Estimates for ideal, clean interfaces

ML-r2SCAN+rVV10 run on chalcopyrite CuBS2 (101) with a cubic C (100) overlayer finished: ideal work of separation = 2.08 J m-2
ML-r2SCAN+rVV10 run on hexagonal BaAg5 (0001) with a cubic BaMoO3 (111) overlayer finished: ideal work of separation = 1.93 J m-2
ML-r2SCAN+rVV10 run on C15 YRh2 (100) with a cubic LaSn3 (100) overlayer finished: ideal work of separation = 2.81 J m-2
ML-r2SCAN+rVV10 run on orthorhombic Y3Ge4 (001) with a hexagonal TaSi2 (10-11) overlayer finished: ideal work of separation = 2.32 J m-2
ML-r2SCAN+rVV10 run on orthorhombic RuB2 (100) with a fcc Cu (111) overlayer finished: ideal work of separation = 3.32 J m-2
ML-r2SCAN+rVV10 run on orthorhombic perovskite SrRuO3 (010) with a hexagonal WC (10-10) overlayer finished: ideal work of separation = 2.52 J m-2
ML-r2SCAN+rVV10 run on fluorite-type NiSi2 (111) with a rhombohedral Bi (0001) overlayer finished: ideal work of separation = 0.61 J m-2
ML-r2SCAN+rVV10 run on orthorhombic BaPd (111) with a cubic TiC (100) overlayer finished: ideal work of separation = 1.53 J m-2
ML-r2SCAN+rVV10 run on P213 PtAl(100) on R-3m TlErS2(0001) (remark: this method failed a lab check: work of separation) finished: ideal work of separation = 0.49 J m-2
ML-r2SCAN+rVV10 run on hexagonal K3Sb (0001) with a hexagonal Nb2GaC (0001) overlayer (remark: this method failed a lab check: work of separation) finished: ideal work of separation = 1.49 J m-2
ML-r2SCAN+rVV10 run on cubic CsPbBr3 (100) with a rhombohedral LaCuO3 (01-12) overlayer (remark: this method failed a lab check: work of separation) finished: ideal work of separation = 0.81 J m-2
ML-r2SCAN+rVV10 run on cubic Sr3SnO (100) with a cubic Cu3Au (110) overlayer finished: ideal work of separation = 2.09 J m-2
ML-r2SCAN+rVV10 run on cubic NaCl (100) with a cubic PbSe (100) overlayer finished: ideal work of separation = 0.26 J m-2
ML-r2SCAN+rVV10 run on Pm-3m TiIr3(100) on P-4m2 HgCdTe2(100) [zincblende (110)] (remark: this method failed a lab check: work of separation) finished: ideal work of separation = 2.58 J m-2
ML-r2SCAN+rVV10 run on hexagonal GaN (11-20) with a HfO2 (011) [Pbca] overlayer finished: ideal work of separation = 1.7 J m-2
ML-r2SCAN+rVV10 run on tetragonal Ni2B (101) with a fcc Ac (111) overlayer finished: ideal work of separation = 3.27 J m-2
ML-r2SCAN+rVV10 run on Im-3m Ta(100) on Pbcm TlF(100) (remark: this method failed a lab check: work of separation) finished: ideal work of separation = 1.04 J m-2
ML-r2SCAN+rVV10 run on hexagonal MnAs (10-10) with a monoclinic Ni5Ge3 (110) overlayer finished: ideal work of separation = 2.12 J m-2
ML-r2SCAN+rVV10 run on monoclinic NbSb2 (10-1) with a cubic V3Ge (100) overlayer finished: ideal work of separation = 2.33 J m-2
ML-r2SCAN+rVV10 run on Ni (111)/TaN-terminated ε-Fe2N-type Ta2N (11−21) interface (remark: this method has passed no lab check, and failed one on pairs that react) finished: ideal work of separation = 4.48 J m-2
ML-r2SCAN+rVV10 run on Pm-3n Mo3Ge(110) on I4/mcm Mo5Ge3(110) finished: ideal work of separation = 4.95 J m-2
ML-r2SCAN+rVV10 run on orthorhombic YF3 (010) with a hexagonal NbB2 (10-11) overlayer (remark: this method failed a lab check: work of separation) finished: ideal work of separation = 0.63 J m-2
ML-r2SCAN+rVV10 run on tetragonal CdSnAs2 (100) with a hexagonal TiB2 (10-12) overlayer (remark: this method failed a lab check: work of separation) finished: ideal work of separation = 2.09 J m-2
ML-r2SCAN+rVV10 run on orthorhombic SrHfO3 (001) with an orthorhombic Na2S5 (110) overlayer finished: ideal work of separation = 0.71 J m-2